formula, symmetry, method, E_surf [J/m²]
monoclinic Rh2(SO4)(PoO3)2(310) surface, "C2/c, no. 15", ML-DFT (r2SCAN), 0.73